Estimates for ideal, clean interfaces

{"formula": "film of P63/mmc magnesium(0001) on P4/mmm thallium tetrafluoroaluminate (001)", "xc": "estimated r2SCAN+rVV10", "remark": "this method failed a lab check: work of separation", "separation work [J/m^2]": 0.14}
{"formula": "film of Fm-3m silver chloride (100) on P4/nmm AgLaOS(001)", "xc": "estimated r2SCAN+rVV10", "separation work [J/m^2]": 1.07}
{"formula": "I41md NbAs(103) on P6/mmm Li3N(10-10)", "xc": "estimated r2SCAN+rVV10", "remark": "this method failed a lab check: work of separation", "separation work [J/m^2]": 1.74}
{"formula": "film of Pm-3m ZrRu(100) on Fm-3m aluminum(110)", "xc": "estimated r2SCAN+rVV10", "separation work [J/m^2]": 4.66}
{"formula": "film of rhodium(001) on dinickel silicide (100) (Co2Si type)", "xc": "estimated r2SCAN+rVV10", "remark": "this method has passed no lab check, and failed one on pairs that react", "ideal work of separation (W_sep) [J/m^2]": 4.39}
{"formula": "I4/mcm Ta2B(211) on Fm-3m CaSe(100)", "xc": "estimated r2SCAN+rVV10", "remark": "this method failed a lab check: work of separation", "separation work [J/m^2]": 1.36}
{"formula": "film of Im-3m tantalum(110) on I4/mmm molybdenum disilicide (110)", "xc": "estimated r2SCAN+rVV10", "separation work [J/m^2]": 4.94}
{"formula": "film of Cmcm FeAl6(100) on Fm-3m iridium(110)", "xc": "estimated r2SCAN+rVV10", "separation work [J/m^2]": 5.45}
{"formula": "film of R-3m bismuth(01-12) on I41md niobium arsenide (101)", "xc": "estimated r2SCAN+rVV10", "separation work [J/m^2]": 1.63}
{"formula": "Pm-3m TiIr3(100) on Cmc21 SrBi2Ta2O9(100)", "xc": "estimated r2SCAN+rVV10", "remark": "this method failed a lab check: work of separation", "separation work [J/m^2]": 3.38}
{"formula": "film of CuAu(101) on hafnium silicate (100) (zircon type)", "xc": "estimated r2SCAN+rVV10", "remark": "this method failed a lab check: a work of adhesion's change between two substrates", "ideal work of separation (W_sep) [J/m^2]": 0.73}
{"formula": "P63mc MoN(10-11) on P-421c Pd4Se(110)", "xc": "estimated r2SCAN+rVV10", "separation work [J/m^2]": 3.09}
{"formula": "film of Fm-3m calcium fluoride (111) on Fm-3m thallium hexachloroplatinate (111)", "xc": "estimated r2SCAN+rVV10", "separation work [J/m^2]": 0.35}
{"formula": "Im-3m Na(110) on F-43m BAs(110)", "xc": "estimated r2SCAN+rVV10", "remark": "this method failed a lab check: work of separation", "separation work [J/m^2]": 1.02}
{"formula": "film of F-43m zinc telluride (111)A on Fm-3m magnesium germanide (111)", "xc": "estimated r2SCAN+rVV10", "separation work [J/m^2]": 0.89}
{"formula": "P-6m2 WC(10-10) on P4/nmm LaOF(101)", "xc": "estimated r2SCAN+rVV10", "remark": "this method failed a lab check: work of separation", "separation work [J/m^2]": 1.21}
{"formula": "film of Pmmn Ag3Sn(100) on P6/mmm YGa2(0001)", "xc": "estimated r2SCAN+rVV10", "separation work [J/m^2]": 2.23}
{"formula": "film of P63/mmc magnesium(10-11) on R3m indium monoselenide (0001)", "xc": "estimated r2SCAN+rVV10", "remark": "this method failed a lab check: work of separation", "separation work [J/m^2]": 0.38}
{"formula": "film of Pnma nickel germanide (101) on Fm-3m yttrium monoselenide (100)", "xc": "estimated r2SCAN+rVV10", "separation work [J/m^2]": 1.95}
{"formula": "R-3m Pt2Te3(0001) on Pm-3m Pd3Sn(100)", "xc": "estimated r2SCAN+rVV10", "separation work [J/m^2]": 1.86}
{"formula": "film of Fm-3m aluminum(111) on Im-3m molybdenum(100)", "xc": "estimated r2SCAN+rVV10", "separation work [J/m^2]": 4.58}
{"formula": "film of C2/m cobalt monogermanide (001) on Pnma barium hydride (100)", "xc": "estimated r2SCAN+rVV10", "remark": "this method failed a lab check: work of separation", "separation work [J/m^2]": 2.11}
{"formula": "P63/mmc ScTe(10-10) on R-3m Bi2Se3(0001)", "xc": "estimated r2SCAN+rVV10", "remark": "this method failed a lab check: work of separation", "separation work [J/m^2]": 0.29}
{"formula": "film of Fd-3m LaMg2(100) on Fm-3m indium monotelluride (100)", "xc": "estimated r2SCAN+rVV10", "separation work [J/m^2]": 2.06}
{"formula": "film of Pm-3m YPt3(100) on Fd-3m germanium(111)", "xc": "estimated r2SCAN+rVV10", "remark": "this method failed a lab check: work of separation", "separation work [J/m^2]": 3.03}
{"formula": "film of P4/mmm platinum manganese (001) on I4/mmm molybdenum disilicide (001)", "xc": "estimated r2SCAN+rVV10", "separation work [J/m^2]": 3.55}
{"formula": "film of nickel(001) on lanthanum oxybromide (001) (matlockite type)", "xc": "estimated r2SCAN+rVV10", "remark": "this method failed a lab check: a work of adhesion's change between two substrates", "ideal work of separation (W_sep) [J/m^2]": 0.66}
{"formula": "film of Im-3m vanadium(100) on Fm-3m xenon(111)", "xc": "estimated r2SCAN+rVV10", "remark": "this method failed a lab check: work of separation", "separation work [J/m^2]": 0.21}
{"formula": "P4/mmm CoPt(101) on Cmc21 WP2(010)", "xc": "estimated r2SCAN+rVV10", "separation work [J/m^2]": 2.49}
{"formula": "film of P4/mmm titanium aluminide (110) on Im-3m tungsten(100)", "xc": "estimated r2SCAN+rVV10", "separation work [J/m^2]": 4.74}
{"formula": "film of P4/mmm BaNb7O9(001) on P63/mmc Ta2GaC(0001)", "xc": "estimated r2SCAN+rVV10", "separation work [J/m^2]": 2.03}
{"formula": "R-3c NdAlO3(11-20) on P21/m ZrSe3(001)", "xc": "estimated r2SCAN+rVV10", "separation work [J/m^2]": 0.52}